Estimates for ideal, clean interfaces

Pbam Ru5Si3(100) on Fm-3m Pd(100) was studied in ML-r²SCAN+rVV10, where its ideal work of separation equals 4.19 J/m^2. Within ML-r²SCAN+rVV10, LaSeF(0001) with a LiI(100) overlayer is found to have an ideal work of separation of 0.62 J/m^2. F-43m GaP(110) on Pnma CaZrO3(100) was studied in ML-r²SCAN+rVV10, where its ideal work of separation equals 1.46 J/m^2. K₂PdCl₆(111) with a Co₂MnSi(111) overlayer was studied in ML-r²SCAN+rVV10 (remark: this method failed a lab check: work of separation), where its ideal work of separation equals 1.86 J/m^2. Re(0001) on ZrO2-ended BaZrO3(001) (cubic perovskite structure) was studied in ML-r²SCAN+rVV10 (remark: this method failed a lab check: a work of adhesion's change between two substrates), where its ideal work of separation equals 1.42 J/m^2. Cmcm CaSO4(100) on P42/nmc ZrO2(101) was studied in ML-r²SCAN+rVV10, where its ideal work of separation equals 1.06 J/m^2. Within ML-r²SCAN+rVV10, YbIn(110) with a Ta₂Se(001) overlayer is found to have an ideal work of separation of 0.95 J/m^2. TiSi₂(010) (Fddd) with a WC(11-20) overlayer was studied in ML-r²SCAN+rVV10, where its ideal work of separation equals 4.07 J/m^2.